Estimates from a network trained on simulations for possibly hypothetical materials (not calculations).

We ran ML-r²SCAN+rVV10 on TiCs2SeS2 (C2/m, No. 12) and found that its valence-band hole effective mass is 2.04 m_0.

When Bi2GeO5 (Cm, No. 8) is calculated with ML-r²SCAN, the valence-band hole effective mass is 1.86 m_0.

We ran ML-r²SCAN+U on AlFe7Sb7MoSe28O3 (P-1, No. 2) and found that its valence-band hole effective mass is 3.9 m_0.

We ran ML-r²SCAN+rVV10 on Ag3Ca6Li2CsSb6 (Fdd2, No. 43) and found that its valence-band hole effective mass is 0.307 m_0.

We ran ML-r²SCAN on SnKF3 (P-1, No. 2) and found that its valence-band hole effective mass is 2.04 m_0.

When SnGaAg3O5 (P2/c, No. 13) is calculated with ML-r²SCAN, the valence-band hole effective mass is 1.64 m_0.

We ran ML-r²SCAN+U on RbNiScF6 (Imma) and found that its valence-band hole effective mass is 7.5 m_0.

When BiRbSiO5 (Pna21, No. 33) is calculated with ML-r²SCAN, the valence-band hole effective mass is 6.5 m_0.

When Pb9Ni6Ca2Sr3S20 (P21/c, No. 14) is calculated with ML-r²SCAN+rVV10, the valence-band hole effective mass is 2.20 m_0.

We ran ML-r²SCAN+rVV10 on AuAgRb4Br2 (I4/mmm, No. 139) and found that its valence-band hole effective mass is 0.76 m_0.

When Cd2Tl3I7 (Pbam, No. 55) is calculated with ML-r²SCAN+rVV10, the valence-band hole effective mass is 1.01 m_0.

When CsAuBr4 (C2/c) is calculated with ML-r²SCAN+rVV10, the valence-band hole effective mass is 3.6 m_0.